Machine-learning estimates for materials that may not exist:

- Ba6Li2Fe6Si4TeO23 in I-42m: ML-r2SCAN effective mass of a hole (m*_h) 14.3 mₑ
- C30H32Bi2O8 in P-1: ML-r2SCAN+rVV10 effective mass of a hole (m*_h) 6.3 mₑ
- Pa2SCl8 in Pc: ML-r2SCAN+rVV10 effective mass of a hole (m*_h) 6.1 mₑ
- BaH2Te2O8 in P2_1/c: ML-r2SCAN effective mass of a hole (m*_h) 13.5 mₑ